Estimates, from a fitted model

CMnNa<sub>3</sub>O<sub>7</sub>V: ML-estimated refractive index = 1.75